Surrogate-model predictions

monoclinic HfO2, substitutional sulfur on the oxygen site paired with substitutional rhenium on the hafnium site by estimated DFT-HSE06 (remark: shallow levels aren't counted) -> transition level above valence band (+8/+7) 0.01 eV